Surrogate-model predictions

{"formula": "ferroelectric orthorhombic HfO2", "case": "vacancy–beryllium complex (V_O–Be_i)", "xc": "ML-HSE06 hybrid DFT", "E_bind for Fermi level at the host's own trapped hole's level (> 0 is attractive) [eV]": -0.43}